Estimated by a model fitted to DFT

{"formula": "SiC", "case": "-2 state of the Mo_Si–V_Si complex, 3C", "xc": "ML-HSE06", "migration energy [eV]": 4.32}
{"formula": "α-Al2O3", "case": "+3 state of diffusing As interstitials", "xc": "surrogate r2SCAN", "rate-limiting migration barrier [eV]": 3.17}
{"formula": "In0.5Ga0.5As, with In and Ga in alternate (001) planes (the real alloy is mostly random)", "case": "Mn interstitial with charge 0", "xc": "ML-predicted r2SCAN", "long-range migration barrier [eV]": 0.34}
{"formula": "GeO2", "sg": "P3121", "case": "O-site Se with an adjacent O vacancy, q = 0, α-quartz", "xc": "estimated r2SCAN", "migration barrier [eV]": 3.48}